Within ML-r2SCAN+rVV10, Sr4Hf7ZrPb8S28 (R3m) (at 300 K) is found to have an isochoric heat capacity of 1.6 MJ/(m³ K).
Within ML-r2SCAN meta-GGA, ordered Hg₀.₅Cd₀.₅Se (Pna2₁, no. 33) (at 300 K) is found to have an isochoric heat capacity of 1.4 MJ/(m³ K).
SrNiO₂ (Cmcm, no. 63) (at 300 K) was studied in ML-r2SCAN+U, where its isochoric heat capacity equals 2.4 MJ/(m³ K).
Within ML-r2SCAN+rVV10, Ba3VAs3O (Pnma) (at 300 K) is found to have an isochoric heat capacity of 1.3 MJ/(m³ K).
Within ML-r2SCAN meta-GGA, Tm₂S₂(CN₂) (P3̄m1, no. 164) (at 300 K) is found to have an isochoric heat capacity of 1.8 MJ/(m³ K).
Within ML-r2SCAN meta-GGA, Tb2EuCdCu2GeS8 (I-42m) (at 300 K) is found to have an isochoric heat capacity of 1.8 MJ/(m³ K).
Sr2InOsO6 (Fm-3m) (at 300 K) was studied in ML-r2SCAN meta-GGA, where its isochoric heat capacity equals 2.5 MJ/(m³ K).
Within ML-r2SCAN meta-GGA, MgGa2GeO6 (P21/c) (at 300 K) is found to have an isochoric heat capacity of 3.0 MJ/(m³ K).